Calculated results with some random noise added

Calculations on the first-neighbour pair formed by Al substituting for Hf and the N_O substitutional defect in monoclinic HfO2 with approximate HSE06 (remark: Al_Hf–N_O(+4) has rearranged away from the named sites) yield a position of the +4/+3 level above the VBM of 1.54 eV.